Approximate values from a learned model for known or invented materials (not calculations).

According to ML-DFT (r2SCAN), InCa3P3 [P21/c] has a crystallographic density D_x of 3.2 g/cm³.